ML-r²SCAN predicts that ThMgPd (space group Pnma) has a G-modulus of 24.5 GPa.

ML-r²SCAN gives Hf3 Te1 (110) (space group Pm-3m, #221) a surface energy per unit area of 1.13 J m-2.

ML-r²SCAN gives Ca3 In2 Zn1 (space group P4/mmm, #123) a G-modulus of 23.4 GPa.

ML-r²SCAN+rVV10 predicts that a-ZnNaOx (Zn:Na = 69:31) (remark: a learned potential made the glass) has a mass density ρ_m of 4.65 g/cc.

an ML model of the study of a defect (r²SCAN+rVV10, against HSE06's band edges) gives a S-for-Cl substitution (S_{Cl}) in Cl12 In3 Na1 Pd3 Tl2 (space group P21, #4) (remark: further charges may be stable) a mid-gap defect formation energy in the most favourable chemical-potential limit of 1.07 eV.

ML-HSE predicts that Cl6 Co1 Ir1 Tl1 (space group C2, #5) has an estimated E_gap of 3.32 eV.

ML-r²SCAN gives a-HfYOx (Hf:Y = 59:41) (remark: a learned potential made the glass) an ε(0) of 19.3.

ML-r²SCAN+rVV10 predicts that Br1 N1 O1 Sr2 (space group P1, #1) has a formation energy of -2.04 eV atom⁻¹.

ML-r²SCAN predicts that BaMgSc6Si7O25 (space group Pmma) has a B_0 of 133 GPa.

ML-r²SCAN+rVV10 gives amorphous Sc47Hf45Ta8 oxide (remark: a learned potential made the glass) a Young's modulus of elasticity of 141 GPa.

ML-r²SCAN predicts that Cs2TeF6 (space group P-3m1) has an effective mass of holes of 10.2 m0.

ML-r²SCAN with hybrid band edges gives the amorphous Si0.9La0.1O1.95–WSe2 monolayer interface (remark: a learned potential made the glass; this method failed a lab check) a conduction-edge offset (Si0.9La0.1O1.95 minus WSe2) of 2.22 eV.

ML-r²SCAN+rVV10 predicts that Be1 Mg1 S3 Zn1 (space group R3m, #160) has an estimated E_gap of 3.43 eV.

ML-r²SCAN+rVV10 predicts that a-Ni–Si–B–C (26 at.% Ni, 19 at.% Si, 25 at.% B and 30 at.% C, mass density 2.329 g cm⁻³) (remark: a learned potential made the glass) has an E_form of 0.21 eV atom⁻¹.

ML-r²SCAN predicts that Ba1 Li3 Mn1 N3 (space group R-3, #148) (300 K) has a lattice thermal conductivity κ_l in the absence of isotopic disorder of 3.9 W/mK.

ML-r²SCAN, from the Fermi surface gives Au10 La1 Nb8 Rh1 Ru2 (space group Cmcm, #63) an average plasma frequency of 2.90 eV.

ML-r²SCAN gives Au2 Ir1 Sr8 (131) (space group C2/m, #12) a r²SCAN adsorption energy of H of -0.75 eV.

ML-r²SCAN gives Au4 Pd2 Y1 (space group I4/mmm, #139) a B_0 of 141 GPa.

ML-r²SCAN+rVV10 predicts that Pb(001) on OsB2(210) (ruthenium diboride structure) (remark: this method failed a lab check) has a work of interfacial separation per unit area of 1.56 J m-2.

ML-r²SCAN, quasi-harmonic to first order predicts that Sc2Co7Ni3B5 (space group Cmcm) has an α_V/3 at 300 K (r2SCAN) of 9.3 ×10⁻⁶ K⁻¹.

ML-r²SCAN predicts that perovskite calcium iridate (010) has a r2SCAN E_ad(CO) of -1.85 eV.

ML-r²SCAN+rVV10 predicts that As2 P1 Sb3 Sn10 Te2 (space group P2/m, #10) has an estimated E_gap of 0.00 eV.

ML-r²SCAN gives Ca1 Cd1 Ni2 O12 Sm4 (space group P-1, #2) a formation energy of -2.61 eV atom⁻¹.

ML-HSE06 + SOC gives In0.3125Ga0.6875As0.625P0.375/In0.25Al0.75P grown on GaAs(001) (remark: this method failed a lab check) a valence band offset (In0.3125Ga0.6875As0.625P0.375 relative to In0.25Al0.75P) of 0.73 eV.

an ML model of a dielectric-dependent hybrid + SOC predicts that SrHfO3/KTaO3 grown on LaSc0.25In0.75O3(001) (remark: this method failed a lab check) has a conduction band offset (KTaO3 relative to SrHfO3) of -2.39 eV.

ML-r²SCAN gives Au1 Ba6 N3 (space group P21/m, #11) an electrical resistivity at 300 K of 168 μΩ·cm.

ML-HSE gives Ca2 F6 Pt1 (01-12) (space group R-3, #148) (from the bulk band edges) an ionization potential (IP) of 7.06 eV.

ML-r²SCAN+rVV10 gives tetragonal Cu2ZnSiTe4(110)/monoclinic As2S3(010) (remark: this method failed a lab check) an interface separation energy of 0.30 J m-2.

ML-r²SCAN predicts that fluorine in silver at 800 K has a segregation free energy at grain boundaries (ΔF_seg) of -0.59 eV.

ML-HSE predicts that B vacancy in Mg8B5N10Br (space group Imma) (remark: further charges may be stable) has an E(1+/0) - E_VBM of 2.71 eV.

ML-r²SCAN+rVV10 gives cubic InAs(110)/monoclinic Cu2GeS3(010) (remark: this method failed a lab check) an interface separation energy of 0.68 J m-2.

ML-r²SCAN gives Ni2 O5 Te1 (space group C2/c, #15) an ε_s of 11.2.